At the ML-r2SCAN+rVV10 with HSE06 band edges level, Imm2 Cu2SnTe3(010) on Pbcn BiVO4(010) (remark: this method failed a lab check) shows a ΦBn of 0.43 eV.
According to ML-r2SCAN+rVV10, Pb4SeBr6 (space group Imm2) has a mh of 1.65 mₑ.